These calculated values have been blurred a little, so none is exact.

The approximate HSE06 Eb (neutral pair from neutral constituents, isolated defects minus complex) for the V_Ge–F_i pair in germanium is about 1.8 eV.
Note on a V_Ga center in gallium monophosphide (remark: v_Ga can rearrange into a lower defect): (-2/-3) level relative to the valence band maximum with approximate r2SCAN is about 0.7 eV.
Turning to the junction between β-AlGaO3 and β-Ga2O3, (010) orientation, at the in-plane lattice constant of β-AlGaO3 (remark: this method failed a lab check: barrier for holes), the approximate dielectric-dependent hybrid + spin-orbit coupling valence band offset (first layer relative to the second layer) amounts to about -0.22 eV.
For reference, the approximate r²SCAN+rVV10 with HSE06 band edges valence band offset (film relative to the substrate) for a BaMg2P2 (0001)/Bi4O7 (010) stack is 1.65 eV.
Result for a Zr (0001) coating on B2O3 (01−11) (remark: this method failed its lab check), approximate r²SCAN+rVV10 level, interfacial work of separation: 1.13 J/m^2.
